Al3Sr3SbSi2O14 [P321, #150], neutral vacancy on the Al sublattice, Al-rich regime by ML-r2SCAN -> formation energy 13.1 eV
a-In0.42Zn0.37Sn0.13Si0.08O1.42 by ML-r²SCAN+rVV10 (remark: a learned potential made the glass) -> Young's modulus 103 GPa
CdAg2SiS4(010) surface [Pmn21, #31], from the bulk band edges by ML-r2SCAN -> ionization energy 5.6 eV
interface between Au3In and Ge(001) by ML-r2SCAN -> interface energy 0.5 J/m²
a-S0.72Ge0.15Pd0.13 by ML-r²SCAN+rVV10 (remark: a learned potential made the glass) -> formation energy -0.2 eV/atom
amorphous Si26Ge8Te66 by ML-r2SCAN (remark: a learned potential made the glass) -> static dielectric constant 12
KxNa1−xTaO3 (x = 0.5)/Y0.5Bi0.5Sc0.25Lu0.75O3 heterojunction, (001) orientation, at the in-plane lattice constant of Ba0.5Sr0.5HfO3 by an ML model of a dielectric-dependent hybrid + spin-orbit coupling (remark: this method failed a lab check) -> electron barrier from the first layer into the second 1.3 eV
SrTh(BSe3)2 [Pmn21] by ML-HSE06 (remark: without LO-TO splitting) -> highest zone-center phonon frequency 735 cm-1
amorphous HfO2/Cd interface by ML-r2SCAN (remark: a learned potential made the glass; this method failed a lab check) -> effective work function 3.8 eV
Sr0.5Pb0.5SnO3/YGaO3 on PrScO3(001) by an ML model of a dielectric-dependent hybrid + spin-orbit coupling (remark: this method failed a lab check) -> hole barrier from the first layer into the second 0.5 eV
1L-PbI2/graphite by ML-r²SCAN+rVV10 with HSE06 band edges (remark: this method failed a lab check) -> electron barrier 0.2 eV
Sr6Sn2Si [P-62m], (11-20) surface by ML-r2SCAN -> work function 2.2 eV
Ca2Sr2Sb2O(0001) surface [P-6c2, #188], from the bulk band edges by ML-HSE06 -> ionization energy 3.1 eV
NbRhS4 in bilayer form by ML-r²SCAN+rVV10 (remark: this method failed a lab check) -> work of separation 0.34 J/m²
P63/mmc Hf3Al3C5(0001)/P63/mcm Zr5Ge3(10-10) junction by ML-r²SCAN+rVV10 (remark: this method failed a lab check) -> work of separation 3.2 J/m²
N15H11BrO [P-1, #2] by ML-r²SCAN+rVV10 -> mean electron effective mass 14 m_e